formula & symmetry & method & refractive index nc at 589 nm \\
\hline
La2NiO4 & Cmce & ML-r2SCAN shifted to the HSE06 gap & 2.21 \\
CaPbGeO4 & P212121 & ML-r2SCAN shifted to the HSE06 gap & 2.05 \\
KZnVO4 & Pna21 & ML-r2SCAN shifted to the HSE06 gap & 1.86 \\
BaS₂O₆F₂ & P3̄ & ML-r2SCAN+rVV10 shifted to the HSE06 gap & 1.52 \\
Nb(SeO4)2F & P-3m1 & ML-r2SCAN shifted to the HSE06 gap & 1.88 \\
C₃H₅NAs₂SZn & P2₁2₁2₁ & ML-r2SCAN+rVV10 shifted to the HSE06 gap & 2.25 \\
YPbHCl₆ & Cmc2₁ & ML-r2SCAN+rVV10 shifted to the HSE06 gap & 1.91 \\
LiGeOsO₅ & C2/c & ML-r2SCAN shifted to the HSE06 gap & 3.21 \\
calcium tellurate & Pbcn & ML-r2SCAN shifted to the HSE06 gap & 1.84 \\
AlCoNa₂S₄ & I4̄2m & ML-r2SCAN shifted to the HSE06 gap & 2.50 \\
Pu₃NpTl₃Po₈ & R3̄m & ML-r2SCAN+rVV10 shifted to the HSE06 gap & 3.34 \\
Mo₆ZrHf₂O₂₄ & P1 & ML-r2SCAN+rVV10 shifted to the HSE06 gap & 2.06 \\